Output of a DFT surrogate (not calculations):

AlN(10-10) contacted by TiB | ML-r²SCAN with HSE06 band edges (remark: this method failed a lab check) | φBn 2.45 eV